Values estimated by a neural network for known or invented materials (not calculations)

We ran ML-DFT (r2SCAN) on CaZn₄B₂Rh₇Au₄ [#10] and found that its optical absorption per unit volume of a small spherical particle in water between 700 and 1350 nm is 5.17 μm²/μm³.
We ran ML-DFT (r2SCAN) on ZrPdAu₄ [#12] and found that its optical absorption per unit volume of a small spherical particle in water between 700 and 1350 nm is 5.17 μm²/μm³.